1. Mg2AlNi3 (Cmmm): ML-r2SCAN meta-GGA product of resistivity and electron mean free path along the most favourable axis 8 ×10⁻¹⁶ Ω m²
2. Lu2MnTl2Se6 (C2/m): ML-r2SCAN+rVV10 shifted to the HSE06 gap optical absorption edge at 10 μm⁻¹ (direct transitions only) 1.6 eV